Machine-learning estimates, not calculations

diamond cubic Si, defect pair of a Pt substitutional and a vanadium interstitial; ML-DFT-HSE06; binding energy of the complex (Pt_Si^{0} + vanadium_i^{2+} ⇌ (Pt_Si-vanadium_i)^{2+}, positive means attraction) 0.85 eV
ZrHfO4 (Pc), defect pair of a Li-on-Zr substitution and a Ti-on-Hf substitution, an ordered alloy; ML-predicted DFT-HSE06; binding energy of the complex (Li_Zr^{0} + Ti_Hf^{0} ⇌ (Li_Zr-Ti_Hf)^{0}, positive means attraction) 0.35 eV
cubic BAs (F-43m), defect pair of a S-on-As substitution and a W-on-B substitution; surrogate DFT-HSE06; binding energy of the complex (S_As^{+} + W_B^{0} ⇌ (S_As-W_B)^{+}, positive means attraction) 0.95 eV
α-Al2O3 (R-3c), C on Al's site next to interstitial Ni; estimated DFT-HSE06; binding energy of the complex (C_Al^{+} + Ni_i^{+} ⇌ (C_Al-Ni_i)^{2+}, positive means attraction) 1.11 eV